Machine-learning estimates, not calculations

At the ML-estimated r²SCAN+rVV10 level, Pm-3m YbIn(110) on F-43m YPtSb(110) (remark: this method failed a lab check: work of separation) shows a work of separation of 1.99 J/m².

According to ML-estimated r²SCAN+rVV10, Fm-3m Ca(100) on P4/nmm Bi2OS2(001) (remark: this method failed a lab check: work of separation) has a work of separation of 3.51 J/m².